Neural-network predictions (not simulated directly).

Crystal  Space group  Method  θD (from mean phonon frequency) [K]
TiV2WO6  R3  ML-r2SCAN+U  687
GeS2  P21  ML-r2SCAN+rVV10  450
PbLaO2Cl  R32  ML-r2SCAN+rVV10  401
Bi₂Cd₂Eu  P3̄m1  ML-r2SCAN+rVV10  154